Surrogate-model predictions

When Si on Hf's site next to interstitial Fe in HfO2 (space group Pca21) is calculated with ML-predicted hybrid DFT (HSE06), the association energy (positive = bound) for Si_Hf^0 + Fe_i^0 → (Si_Hf–Fe_i)^0 is 1.05 eV.